Compound, Symmetry, Method, Work function [eV]
(101̄)-oriented Ca₃Se₂ surface, C2/m, ML-r²SCAN, 2.5